1. δ-NbN(100)/cubic InP(100) stack: ML-r2SCAN+rVV10 with HSE06 band edges (remark: this method failed a lab check) barrier height ΦBn 0.27 eV